Surrogate-model predictions

4H-SiC, Cr(C) diffusing via V(C) in charge state +3 by surrogate r2SCAN -> hopping barrier for long-range diffusion 5.31 eV
silicon, Cl-on-Si substitution in the first coordination shell of B at a site normally held by Si by ML-estimated HSE06 -> complex binding energy with E_F at the conduction band's bottom 0.55 eV
CaF2 (space group Fm-3m), titanium atom occupying a calcium site next to titanium replacing a calcium atom by ML-predicted HSE06 -> complex binding energy for total charge +4 -0.85 eV
tungstenite (WS2) (space group P63/mmc), Mg_W-N_S complex by ML-predicted HSE06 (remark: shallow levels aren't counted) -> transition level above valence band (-2/-3) 1.22 eV
wurtzite AlN, nearest-neighbor pair of a C interstitial and Hf at an Al site by ML-estimated HSE06 (remark: shallow levels aren't counted) -> +5/+3 level below the conduction band minimum 5.42 eV
InGaZnO4 (space group P2/m), Al_In-Mn_Zn complex, an ordered alloy by estimated HSE06 -> binding energy of the neutral pair 0.03 eV
ZnS (space group F-43m), migration of interstitial Sn, zinc-blende, charge +1 by ML-estimated HSE06 -> migration barrier 0.8 eV
zinc-blende GaAs, substitutional Mg on the Ga site next to Ta on the Ga sublattice by ML-estimated HSE06 (remark: shallow levels aren't counted) -> position of the +1/0 level above the VBM 0.87 eV
tetragonal SnO, B on Sn's site next to interstitial Na by estimated HSE06 -> binding energy (positive if they attract) (B_Sn(-1) + Na_i(+1) → B_Sn–Na_i(0)) 0.63 eV
ZnO (space group P63mc), migration of interstitial Co, wurtzite, charge +1 by ML-estimated r2SCAN -> hopping barrier for long-range diffusion 0.69 eV
h-BN (space group P63/mmc), V_B defect paired with substitutional Mg on the B site at nearest-neighbour distance by ML-HSE06 -> fixed-charge binding energy for Mg_B(-1) + v_B(-2) → Mg_B–v_B(-3) 0.4 eV
α-Al2O3, Se at a site normally held by O adjacent to Zr on the Al sublattice by surrogate HSE06 -> binding energy with the Fermi level at the valence band's top -0.87 eV
α-quartz GeO2, one O atom in place of a host Ge atom adjacent to interstitial Be by ML-HSE06 (remark: shallow levels aren't counted) -> depth of the +1/0 level below the CBM 2.5 eV
baddeleyite-type HfO2, Sn occupying one Hf site and Li at a site normally held by Hf side by side by surrogate HSE06 (remark: shallow levels aren't counted) -> location of ε(+1/0) above the valence band edge 0.66 eV
2H-WSe2, one Cr atom in an interstitial position as a nearest neighbour of Hf occupying one W site by surrogate HSE06 -> binding energy for E_F pinned at mid-gap 1.92 eV
beta-Ga2O3 (space group C2/m), Ca_Ga-Ni_Ga complex by estimated HSE06 -> pair binding energy (Ca_Ga(-1) + Ni_Ga(0) → Ca_Ga–Ni_Ga(-1)) 0.16 eV